Learned estimates of DFT results for materials that may not exist:

| Compound | Symmetry | Theory | Largest local spin moment inside an integration sphere [μB] |
|---|---|---|---|
| LaNiZn4 | Pmma, #51 | ML-DFT (r2SCAN) | 0.2 |
| Cu3CaMn3TiO12 | Pma2 | ML-r²SCAN+U | 2.6 |
| CoF6Zn | R-3, #148 | ML-r²SCAN+U | 0.9 |
| Fe2GaLa3Sc3 | P4/mmm, #123 | ML-DFT (r2SCAN) | 2.3 |
| Ba6Ca2Fe3O18Pt | P3m1, #156 | ML-DFT (r2SCAN) | 2.9 |
| CaMnPF | P4/nmm | ML-DFT (r2SCAN) | 3.7 |
| Co2GaIrMo4 | R-3m, #166 | ML-DFT (r2SCAN) | 1.5 |
| MgNiF4 | I41md | ML-r²SCAN+U | 1.8 |
| nickel(II) pyrovanadate (Ni2V2O7) | P21/c, #14 | ML-r²SCAN+U | 1.7 |
| FeGaMg2O4 | P-3m1, #164 | ML-r²SCAN+U | 3.6 |
| HfMn2S6 | C2/m, #12 | ML-r²SCAN+rVV10 | 3.0 |
| V12WSn3 | Pmmm | ML-DFT (r2SCAN) | 0.8 |
| Ba3MnO5 | I4/mcm, #140 | ML-r²SCAN+U | 2.3 |
| ScNi2P2 | I4/mmm | ML-DFT (r2SCAN) | 0.3 |
| Fe2K8Se7 | P21/c, #14 | ML-r²SCAN+U | 3.7 |
| Lu7Ni5O12 | C2, #5 | ML-r²SCAN+U | 0.9 |
| Mn2O8Si3 | C2/m, #12 | ML-r²SCAN+U | 4.2 |
| Ag4Ni3O6 | P1, #1 | ML-r²SCAN+U | 1.5 |
| copper silicofluoride (CuSiF6) | R-3, #148 | ML-DFT (r2SCAN) | 0.8 |
| Mg3Zn2Ni2BiAs2 | R3 | ML-DFT (r2SCAN) | 0.4 |
| As2CaMn24P14Sc4 | P42/mmc, #131 | ML-DFT (r2SCAN) | 3.4 |
| AuCoNa2O4 | I4/mmm, #139 | ML-r²SCAN+U | 2.5 |
| B4MnY | P63/m, #176 | ML-DFT (r2SCAN) | 2.0 |
| F6FeLa | Fm-3m, #225 | ML-r²SCAN+U | 4.2 |
| ordered Cs0.5Na0.5MnI3 | C2/c, #15 | ML-r²SCAN+U+rVV10 | 4.5 |
| K2Se4UY | P2/m, #10 | ML-r²SCAN+rVV10 | 2.6 |
| O10SrTe2V2 | P-1, #2 | ML-r²SCAN+U | 0.9 |
| BiMg2MnO6 | P1, #1 | ML-r²SCAN+U | 3.0 |
| F2FeO4SrV | P21/c, #14 | ML-r²SCAN+U | 4.0 |
| AcCeH2Te2 | P-6m2, #187 | ML-DFT (r2SCAN) | 0.9 |
| Gd2PbS5 | Pbam, #55 | ML-DFT (r2SCAN) | 7.1 |
| F4NiZn | I41md, #109 | ML-r²SCAN+U | 1.8 |